## CoNd2CuLi2Te6 (space group #122)
ML-hybrid DFT (HSE06) results
remark: 4f levels left out
estimated band gap: 0.9 eV

## C6H6ClN3 (space group #14)
ML-hybrid DFT (HSE06) results
estimated band gap: 4.1 eV